According to ML-r2SCAN, the (130) facet of Hf₂BiYO₇ in Cc has an E_vac − E_VBM of 5.73 eV. At the ML-r2SCAN+U level, the (100) facet of BiSbB₆O₁₂ in P2 shows an E_vac − E_VBM of 7.12 eV. According to ML-r2SCAN, the (10-11) surface of RbLi6NbO6 in R-3m has an E_vac − E_VBM of 3.68 eV. At the ML-r2SCAN+rVV10 level, the (100) facet of C₇H₉N₃S in P2₁/c shows an E_vac − E_VBM of 5.02 eV.